Estimates for ideal, clean interfaces

Compound  Method  Remark  Work of separation [J/m²]
cubic CoCr₂O₄(110) on a cubic GaAs(110) substrate  surrogate r²SCAN+rVV10  -  1.35
film of Mg(0001) on HfN(110)  surrogate r²SCAN+rVV10  this method has passed no lab check, and failed one on pairs that react  2.22
orthorhombic CaH₂(001) on a B1 MgO(100) substrate  surrogate r²SCAN+rVV10  -  0.73
P-3m1 PtSe2(0001) on Im-3m W(111)  surrogate r²SCAN+rVV10  -  2.17
monoclinic InTaO₄(010) on a tetragonal Ba₂ZnN₂(110) substrate  surrogate r²SCAN+rVV10  -  1.71
film of CuPd(110) on HfSi(210)  surrogate r²SCAN+rVV10  this method has passed no lab check, and failed one on pairs that react  3.64
tetragonal Ta₅Si₃(110) on an orthorhombic LiC(011) substrate  surrogate r²SCAN+rVV10  this method failed a lab check: work of separation  2.07
tetragonal BaTiO₃(100) on a tetragonal BaHfN₂(001) substrate  surrogate r²SCAN+rVV10  -  3.07